Output of a DFT surrogate (not calculations).

The (112) surface of NdCo2Ga2 (space group I4/mmm) was studied in ML-RPBE, where its nitrogen adsorption energy calculated with the RPBE functional equals -0.38 eV. Within ML-r2SCAN, Ca₂Zr₂CuC₂N (space group Ima2, #46) is found to have a rigidity modulus of 63 GPa.